Estimates, from a fitted model

# ML-estimated band gap [eV]; ML-estimated average volume per atom [Å³]; ML-estimated rigidity modulus [GPa]
La₂Ga₀.₂₉₇Al₀.₀₃₃SbS₅ is 1.9 24 25.2
Ca₂TiO₄ is 3.9 12.3 81
BaIn₂GeSe₆ is 2.1 28 16.6
TaAgW₂O₇ is 1.6 11.9 82
ordered TbTe₀.₅Se₀.₅N₂ is 1.5 16.9 48.6
NiSe₂Cl₂O₆ is 3.3 16.7 15.5
CaMgSnO4 is 4.9 12.0 77
TlAg₀.₇K₀.₃Se is 0.9 27 12.3
CaI₆Mg₃O₂₄P₂ is 4.3 14.2 23.5
Fe₃Si₃O₁₀F is 2.7 11.4 61
ZrTl₄O₄ is 2.2 20 13.2
Al0.83Ga0.17P is 2.5 20 48.8
Ce₄CuO₇ is 2.1 14.4 58
GaAgBr4 is 3.9 31 6.2
NaCu₃TeSe₄ is 0.9 22 14.5
CoCsS₃Sb is 1.5 28 11.0
BiFeS is 0.16 19.2 50.0
Te₂As₂O₉ is 3.9 13.9 31.4
Al₂Bi₂Ag₂Cl₈O₃ is 2.9 23 9.9
Na1.95Cs0.05KSb is 1.1 30 13.2
BaGa₂SnS₆ is 2.9 24 19.9
BeGa₂O₄ is 5.6 9.2 107
Zn₂.₄₈Hg₀.₅₂As₂ is 0.61 21 27.3
Al₃Te₂Se₀.₈S₀.₂ is 2.0 27 18.8